Machine-learning estimates, not calculations

crystal  system  method  migration barrier [eV]
rutile tin dioxide  platinum hopping between interstitial positions, q = 0  estimated r2SCAN meta-GGA  0.78
rock-salt magnesium oxide  platinum hopping between interstitial positions, q = +2  ML-estimated HSE06 hybrid DFT  1.08
3C-silicon carbide  silicon-vacancy-assisted migration of silicon-site tin, q = -2  surrogate HSE06 hybrid DFT  3.8
orthorhombic nickel monosilicide  silicon-vacancy-assisted migration of silicon-site nitrogen  surrogate r2SCAN meta-GGA  1.69